| crystal | method | remark | E_form [eV atom⁻¹] |
|---|---|---|---|
| a-Te₅₈Sb₂₂Ge₂₀ | ML-r²SCAN+D3 | a learned potential made the glass | 0.01 |